These calculated values have been blurred a little, so none is exact

Task: estimate the approximate HSE06 result for a silicon antisite on the nitrogen site (SiN) in beta-Si3N4.
Answer: transition level above valence band (+2/+1) -0.18 eV

Task: estimate the approximate HSE06 result for the silver-silicon pair (AgZn–SiZn) in wurtzite ZnO.
Answer: transition level above valence band (+2/+1) 0.49 eV

Q: What does approximate HSE06 give for the vacancy-hydrogen pair (V_Hf–H_i) in o-HfO2 (space group Pca21) (remark: the host may rearrange around v_Hf–H_i(0); v_Hf(0) can rearrange into a lower defect; the host may rearrange around v_Hf(0); v_Hf can rearrange into a lower defect)?
A: The binding energy (positive if they attract) (between neutral defects) is 5.08 eV.

Q: What does approximate HSE06 give for the indium-phosphorus pair (InSi–PSi) in diamond cubic Si?
A: The binding energy (positive if they attract) (In_Si(-1) + P_Si(+1) → In_Si–P_Si(0)) is 0.48 eV.

Q: What does approximate HSE06 give for a vacancy of O next to a vacancy of Si in α-quartz SiO2 (space group P3221)?
A: The binding energy (positive if they attract) (v_O(0) + v_Si(0) → v_O–v_Si(0)) is 4.8 eV.

Q: What does approximate HSE06 give for the hafnium-nitrogen pair (HfZr–NO) in m-ZrO2?
A: The transition level above valence band (+2/-1) is 1.98 eV.

Q: What does approximate HSE06 give for the magnesium-vacancy pair (MgB–VB) in cubic BN (remark: Mg_B–v_B(0) can rearrange into a lower defect; Mg_B–v_B can rearrange into a lower defect)?
A: The binding energy (positive if they attract) (Mg_B(0) + v_B(0) → Mg_B–v_B(0)) is 1.69 eV.

Q: What does approximate HSE06 give for the sodium-sodium pair (NaCd–NaCd) in zinc-blende CdTe (remark: a lower state of Na_Cd–Na_Cd(0) may be missing)?
A: The binding energy (positive if they attract) (Na_Cd(-1) + Na_Cd(-1) + 2 h⁺ → Na_Cd–Na_Cd(0)) is 0.89 eV.

Q: What does approximate HSE06 give for diffusion of interstitial magnesium in bixbyite In2O3 (space group Ia-3) (2+ charge state)?
A: The migration barrier (in all three dimensions) is 1 eV.

Task: estimate the approximate HSE06 result for Se on As's site next to Sn on Ga's site in zinc-blende GaAs (space group F-43m).
Answer: binding energy (positive if they attract) (Se_As(+1) + Sn_Ga(+1) + 2 e⁻ → Se_As–Sn_Ga(0)) 0.11 eV

Task: estimate the approximate HSE06 result for B on Si's site next to a vacancy of O in HfSiO4 (space group I41/amd) (remark: B_Si–v_O(-4) has rearranged away from the named sites; some electrons of B_Si–v_O(-4) may be the host's own; B_Si–v_O(-4) may not be converged).
Answer: transition level above valence band (-1/-4) 6.19 eV

Task: estimate the approximate HSE06 result for Sc on Ga's site next to a vacancy of N in wurtzite GaN (space group P63mc).
Answer: binding energy (positive if they attract) (Sc_Ga(0) + v_N(+2) → Sc_Ga–v_N(+2)) -0.03 eV

Q: What does approximate HSE06 give for Ga on Zn's site next to a vacancy of In in InGaZnO4 (space group P2/m) (an ordered alloy) (remark: Ga_Zn–v_In can rearrange into a lower defect)?
A: The transition level above valence band (-1/-2) is 1.4 eV.

Q: What does approximate HSE06 give for a nitrogen vacancy (VN) in wurtzite AlN (remark: at or just beyond a band edge in HSE06)?
A: The transition level above valence band (-2/-3) is 6.35 eV.

Q: What does approximate r²SCAN give for V_C-mediated O_C diffusion in 4H-SiC (space group P63mc) (2+ charge state)?
A: The migration barrier (within the (0 0 1) plane) is 3.82 eV.

Q: What does approximate r²SCAN give for diffusion of interstitial arsenic in rutile GeO2 (space group P42/mnm) (3+ charge state)?
A: The migration barrier (along [0 1 0]) is 1.39 eV.

Q: What does approximate HSE06 give for diffusion of interstitial ruthenium in zinc-blende AlAs (space group F-43m) (neutral charge state, unpaired electrons: 2)?
A: The migration barrier (in all three dimensions) is 1.27 eV.

Q: What does approximate r²SCAN give for diffusion of interstitial sodium in zircon-type ZrSiO4 (space group I41/amd) (1+ charge state)?
A: The migration barrier (along [0 0 1]) is 0.14 eV.

Task: estimate the approximate HSE06 result for the carbon-silicon pair (CO–SiHf) in HfZrO4 (space group Pc) (an ordered alloy) (remark: the host may rearrange around C_O–Si_Hf(+6); C_O–Si_Hf(+6) may not be converged; the host may rearrange around C_O(+6); C_O(+6) may not be converged).
Answer: binding energy (positive if they attract) (Fermi level at the host's own trapped hole's level) 1.78 eV

Task: estimate the approximate HSE06 result for the nitrogen-vacancy pair (NO–VAl) in theta-Al2O3 (remark: N_O–v_Al can rearrange into a lower defect).
Answer: transition level above valence band (0/-2) 2.56 eV

Task: estimate the approximate HSE06 result for the carbon-vacancy pair (CP–VP) in zinc-blende InP (space group F-43m).
Answer: binding energy (positive if they attract) (C_P(-1) + v_P(+3) → C_P–v_P(+2)) 0.93 eV

Task: estimate the approximate HSE06 result for Ti on Mg's site next to a vacancy of Mg in MgO (space group Fm-3m).
Answer: transition level below conduction band (-1/-2) 0.81 eV

Task: estimate the approximate HSE06 result for the indium-nitrogen pair (InSn–NO) in alpha-SnO (space group P4/nmm).
Answer: binding energy (positive if they attract) (In_Sn(-1) + N_O(-1) → In_Sn–N_O(-2)) -0.54 eV

Task: estimate the approximate r²SCAN result for V_Ti-mediated Ge_Ti diffusion in rutile TiO2 (space group P42/mnm) (4- charge state).
Answer: migration barrier (along [0 0 1]) 1.55 eV

Task: estimate the approximate HSE06 result for the magnesium-sodium pair (MgCu–NaCu) in cuprite (Cu2O) (remark: the host may rearrange around Mg_Cu–Na_Cu(-1); the host may rearrange around Mg_Cu(-1)).
Answer: binding energy (positive if they attract) (Mg_Cu(-1) + Na_Cu(0) → Mg_Cu–Na_Cu(-1)) 0.69 eV

Q: What does approximate HSE06 give for the molybdenum-phosphorus pair (MoW–PSe) in 2H-WSe2?
A: The binding energy (positive if they attract) (Mo_W(0) + P_Se(0) → Mo_W–P_Se(0)) is 0.32 eV.

Task: estimate the approximate HSE06 result for the nitrogen-zirconium pair (NO–ZrGa) in beta-Ga2O3 (space group C2/m).
Answer: binding energy (positive if they attract) (N_O(0) + Zr_Ga(+1) → N_O–Zr_Ga(+1)) -0.3 eV

Task: estimate the approximate HSE06 result for the carbon-silicon pair (CAs–SiB) in cubic BAs (space group F-43m).
Answer: binding energy (positive if they attract) (C_As(-1) + Si_B(+1) → C_As–Si_B(0)) 1.7 eV

Q: What does approximate HSE06 give for the hydrogen-hydrogen pair (H_i–H_i) in α-BeO?
A: The binding energy (positive if they attract) (between neutral defects) is 4.1 eV.

Q: What does approximate HSE06 give for the boron-germanium pair (BC–GeC) in diamond (C)?
A: The transition level above valence band (+1/0) is 0.16 eV.

Task: estimate the approximate HSE06 result for the nitrogen-vacancy pair (NS–VS) in tungstenite (WS2) (space group P63/mmc) (remark: N_S–v_S(-2) has its parts in two layers).
Answer: transition level above valence band (-1/-2) 1.55 eV

Task: estimate the approximate HSE06 result for Al on La's site next to interstitial O in hexagonal La2O3 (space group P-3m1) (remark: the host may rearrange around Al_La–O_i(+2); the host may rearrange around O_i(+2)).
Answer: binding energy (positive if they attract) (Fermi level at the host's own trapped hole's level) -0.14 eV